Surrogate-model predictions

zinc-blende SiGe, Sb_Si-Be_i complex, an ordered alloy / estimated HSE06 / pair binding energy for a Fermi level at mid-gap 0.22 eV